compound	symmetry	system	theory	remark	result
Ca$_2$Cu$_2$NiO$_{12}$P$_2$	Cc	300 K	ML-r2SCAN	-	isotopically pure lattice thermal conductivity 1.80 W/(m K)
amorphous La$_2$O$_3$-SrO-SiO$_2$ (38.8 mol% SiO$_2$ and 21.2 mol% La$_2$O$_3$, balance SrO)	-	-	an ML model of a learned potential	-	density 4.66 g/cm³
BNdPt$_2$(11$\bar{2}$0)	P6$_2$22	-	ML-r2SCAN	-	work function 3.33 eV
AuLiO$_5$W	Pbcn	-	ML-r2SCAN	-	hole mass 2.89 m_e
amorphous SiO$_2$-HfO$_2$-MgO (41 mol% HfO$_2$ and 16 mol% MgO, balance SiO$_2$)	-	-	ML-r²SCAN+rVV10	a learned potential made the glass	Young's modulus 102 GPa
cubic HfC(100)/rhombohedral RbLaO$_2$(10$\bar{1}$4) stack	-	-	ML-r²SCAN+rVV10	this method failed a lab check	work of separation 0.94 J/m²
solid solution of molybdenum in titanium at a temperature of 800 K	-	-	ML-r2SCAN	-	free energy of segregation to grain boundaries -0.41 eV
film of NbH$_2$ on Si(100)	-	-	ML-r2SCAN	-	interface energy 1.11 J/m²
Al$_3$Be$_5$Co$_5$Ir$_2$	Pnma	-	ML-r2SCAN	-	formation energy -0.43 eV/atom
BiTe$_{15}$Zr$_8$(010)	C2/m	-	ML-r²SCAN+rVV10	-	surface energy 0.46 J/m2
B$_2$Er$_2$K$_2$O$_{10}$Te	P$\bar{1}$	-	ML-r2SCAN	-	electron effective mass 0.79 m_e
cubic HfO$_2$(110)/tetragonal Ba$_2$CaWO$_6$(112) stack	-	-	ML-r²SCAN+rVV10	this method failed a lab check	work of separation 2.02 J/m²
MoP2S8	P-4n2	-	ML-HSE06	-	estimated band gap 2.26 eV
AsH$_{28}$N$_3$P$_{24}$	P2$_1$	-	ML-r²SCAN+rVV10	-	electron effective mass 3.4 m_e
KMg$_3$Pd$_3$Y(111)	Fm$\bar{3}$m	-	ML-r2SCAN	-	surface energy 0.51 J/m2
amorphous SnO$_2$-ZnO-Al$_2$O$_3$ (37.6 mol% ZnO and 17.6 mol% Al$_2$O$_3$, balance SnO$_2$)	-	-	ML-r²SCAN+rVV10	a learned potential made the glass	density 5.44 g/cm³
NiPbTi	P$\bar{4}$m2	-	ML-r2SCAN	-	hole mass 1.05 m_e
Pt$_2$Sc$_4$ZnZr	I4/mmm	-	ML-r2SCAN	-	plasma frequency 3.50 eV
Mg$_2$O$_4$Si	Pnma	point defect Hf$_\text{Si}$	ML-r²SCAN with HSE06 band edges	further charges may be stable	transition level above valence band (0/-1) 6.84 eV
InPd$_8$Sr$_3$	R3m	-	ML-r2SCAN	-	formation energy -0.58 eV/atom
BaCu$_2$In$_2$Mg$_2$	R$\bar{3}$m	-	ML-HSE06	-	estimated band gap 0.00 eV
Ag$_2$Li$_2$O$_3$Sr	C2/c	-	ML-HSE06	-	estimated band gap 2.97 eV
BaGd$_2$Te$_4$	Imma	-	ML-r²SCAN+rVV10	-	shear modulus 18.5 GPa
Ti	P6$_3$/mmc	dilute Cr dopant	ML-r2SCAN	-	heat of solution from its element 0.58 eV